Throughout this document, values are a machine-learned model's estimates of what the named functional would produce, not calculations or measurements. Some random noise has been added.

Density functional theory with surrogate HSE06 puts the vacancy-dopant cluster binding energy (amount by which the neutral cluster lies below all its isolated neutral parts) for a single TeCV defect in Ge at about 2.52 eV.
The surrogate HSE06 prediction for the defect-pair binding energy of the Li_i defect and Te occupying one Ge site side by side in germanium (remark: all defects neutral) is about 0.2 eV.
Based on surrogate HSE06, the neutral complex binding energy for a pair of adjacent defects in SiGe (F-43m) comprising one Mn atom in an interstitial position and a single Mn interstitial is estimated at 1.1 eV.
The surrogate HSE06 functional places the pair binding energy (energy of the isolated neutral defects minus that of the neutral pair) for the 1NN complex of the Co interstitial with the F interstitial in germanium at 1.0 eV.
We consider the Ag interstitial trapped by a vacancy decorated with three In on adjacent substitutional sites in germanium, for which the surrogate HSE06 incremental binding energy (separate cluster and interstitial minus the combined complex, all neutral) is about 2.8 eV.
For the pair binding energy (energy of the isolated neutral defects minus that of the neutral pair) for a single C interstitial paired with Zn on the Si sublattice at nearest-neighbour distance in SiGe, ordered as zinc blende (the real alloy is random), the surrogate HSE06 value is 1.47 eV.
We consider a defect pair in SiGe, ordered as zinc blende (the real alloy is random) with Ga at a site normally held by Ge next to Mg at a site normally held by Ge (remark: all defects neutral), for which the surrogate HSE06 pair binding energy is 0.76 eV.
Question: For a single Ta atom replacing Si as a nearest neighbour of Li on a host lattice site in Si, what is the neutral-pair binding energy (positive when the pair is more stable than its separate neutral parts) in surrogate HSE06? Answer: 3.44 eV.
For the full dissociation energy (cost of separating the cluster into a vacancy and individual dopants, all neutral) of the dopant-decorated vacancy Be2BV in silicon, surrogate HSE06 yields about 3.76 eV.
